Within ML-HSE06, a substitutional Cl impurity at the C site in HgIn$_{2}$SiC$_{2}$S$_{2}$ (Fmm2) (remark: further charges may be stable) is found to have a (+/0) donor level above the valence band of 1.26 eV.